Predictions of a model fitted to DFT for materials that may not exist (not first-principles results):

ZnSe–In0.4375Al0.5625As0.6875Sb0.3125 heterointerface, strained to ZnSe (001)
functional: ML-HSE06 + spin-orbit coupling
remark: this method failed a lab check
valence band offset (first layer relative to the second layer): -1.36 eV

Al0.25Ga0.75As0.5P0.5–Al0.0625Ga0.9375As0.9375Sb0.0625 heterointerface, strained to Ge (110)
functional: ML-HSE06 + spin-orbit coupling
remark: this method failed a lab check
valence band offset (first layer relative to the second layer): -0.40 eV

InP0.5625Sb0.4375/In0.375Al0.625Sb on InP(110)
functional: ML-HSE06 + spin-orbit coupling
remark: this method failed a lab check
valence band offset (first layer relative to the second layer): -0.31 eV

In0.5Al0.125Ga0.375As–AlAs heterointerface, strained to GaAs (001)
functional: ML-HSE06 + spin-orbit coupling
remark: this method failed a lab check
valence band offset (first layer relative to the second layer): 0.67 eV

Si–ZnS0.125Se0.5Te0.375 heterointerface, strained to Si (001)
functional: ML-HSE06 + spin-orbit coupling
remark: this method failed a lab check
valence band offset (first layer relative to the second layer): -0.13 eV

In0.5Al0.5As–AlSb heterointerface, strained to GaSb (001)
functional: ML-HSE06 + spin-orbit coupling
remark: this method failed a lab check
valence band offset (first layer relative to the second layer): -0.33 eV

In0.1875Ga0.8125As0.1875P0.8125–Al0.75Ga0.25As0.875Sb0.125 heterointerface, strained to GaAs (110)
functional: ML-HSE06 + spin-orbit coupling
remark: this method failed a lab check
valence band offset (first layer relative to the second layer): -0.18 eV

GaAs0.5625P0.4375–Si0.6875Ge0.3125 heterointerface, strained to Si (110)
functional: ML-HSE06 + spin-orbit coupling
remark: this method failed a lab check
valence band offset (first layer relative to the second layer): -0.08 eV

InAs/In0.875Ga0.125As0.3125P0.6875 on GaAs(001)
functional: ML-HSE06 + spin-orbit coupling
remark: this method failed a lab check
valence band offset (first layer relative to the second layer): 0.44 eV

InAs0.6875P0.3125–In0.5Ga0.5Sb heterointerface, strained to In0.125Al0.875Sb (001)
functional: ML-HSE06 + spin-orbit coupling
remark: this method failed a lab check
valence band offset (first layer relative to the second layer): -0.62 eV

Si0.8125Ge0.1875–Si0.4375Ge0.5625 heterointerface, strained to Ge (110)
functional: ML-HSE06 + spin-orbit coupling
remark: this method failed a lab check
valence band offset (first layer relative to the second layer): -0.19 eV

In0.0625Al0.5Ga0.4375N–AlN heterointerface, strained to GaN (0001)
functional: ML-HSE06 + spin-orbit coupling
remark: this method failed a lab check
valence band offset (first layer relative to the second layer): 0.22 eV

Al0.1875Ga0.8125As/MgS0.75Te0.25 on GaAs(001)
functional: ML-HSE06 + spin-orbit coupling
remark: this method failed a lab check
valence band offset (first layer relative to the second layer): 1.10 eV

ZnSe0.875Te0.125/Hg0.375Zn0.625S on Ge(001)
functional: ML-HSE06 + spin-orbit coupling
remark: this method failed a lab check
valence band offset (first layer relative to the second layer): 0.51 eV

Si0.125Ge0.875–In0.625Ga0.375P heterointerface, strained to Al0.0625Ga0.9375As (001)
functional: ML-HSE06 + spin-orbit coupling
remark: this method failed a lab check
valence band offset (first layer relative to the second layer): 0.85 eV

GaAs0.625Sb0.375–Zn0.25Mg0.75S heterointerface, strained to GaAs (110)
functional: ML-HSE06 + spin-orbit coupling
remark: this method failed a lab check
valence band offset (first layer relative to the second layer): 2.54 eV